Surrogate-model predictions

Formula  Space group  Case  Method  Migration barrier [eV]
ZnTe  F-43m  As migration by the interstitial mechanism, zinc-blende, charge 0  ML-estimated r2SCAN  0.49
AlAs  F-43m, no. 216  Ar_i migration, zinc-blende, neutral  ML-estimated r2SCAN  1.18
SiC  F-43m  Ni migration by the vacancy mechanism, 3C, on Si's site, paired with a vacancy of Si, charge -1  ML-estimated r2SCAN  3.82
GeO2  P4_2/mnm, no. 136  Pt_i migration, rutile, +2 charge state  estimated HSE06  1.26
CaF2  Fm-3m, no. 225  Ca-vacancy-assisted migration of Ca-site Ni, fluorite-type, -2 charge state  ML-predicted HSE06  1.87
Ge  Fd-3m, no. 227  Ta_i migration, diamond-cubic, neutral  ML-predicted r2SCAN  1.77
GaP  F-43m, no. 216  Pt_i migration, zinc-blende, +2 charge state  ML-predicted HSE06  1.08
ZrO2  P42/nmc  Mn migration by the interstitial mechanism, tetragonal, charge +3  surrogate HSE06  1.95
YF3  Pnma, no. 62  Ca_i migration, orthorhombic, +2 charge state  surrogate HSE06  1.54
LaAlO3  R-3c, no. 167  Sb_i migration, rhombohedral, +1 charge state  estimated HSE06  1.1
CdTe  F-43m, no. 216  N_i migration, zinc-blende, neutral  ML-HSE06  0.91
SrTiO3  I4/mcm  W migration by the interstitial mechanism, tetragonal, charge +2  ML-predicted r2SCAN  1.83
HfO2  P2_1/c, no. 14  I_i migration, monoclinic, -1 charge state  estimated HSE06  1.7
CoSi2  Fm-3m, no. 225  Si-vacancy-assisted migration of Si-site Au, fluorite-type  ML-r2SCAN  1.85
MoS2  P63/mmc  Ru migration by the interstitial mechanism, bulk 2H, charge +1  ML-predicted r2SCAN  1.17
BAs  F-43m  Br migration by the interstitial mechanism, zinc-blende, charge +1  ML-predicted HSE06  1.84
Si  Fd-3m, no. 227  Si-vacancy-assisted migration of Si-site Mg, diamond-cubic, -2 charge state  ML-HSE06  1.91
GaSb  F-43m  Cu migration by the vacancy mechanism, zinc-blende, on Ga's site, paired with a vacancy of Ga, charge -1  ML-estimated r2SCAN  1.55
BeO  P63mc  Cu migration by the interstitial mechanism, wurtzite, charge -1  ML-estimated r2SCAN  0.68
Al2O3  R-3c, no. 167  Cd_i migration, corundum, +2 charge state  ML-estimated HSE06  2.14
C  Fd-3m, no. 227  Au_i migration, diamond-cubic, neutral  ML-r2SCAN  1.22
InGaAs2  P-4m2, no. 115  He_i migration, ordered zinc-blende, +2 charge state  surrogate r2SCAN  0.76
WSe2  P6_3/mmc, no. 194  Cu_i migration, bulk 2H, neutral  ML-r2SCAN  0.74
TiSi2  Fddd, no. 70  Si-vacancy-assisted migration of Si-site W, C54  estimated r2SCAN  1.74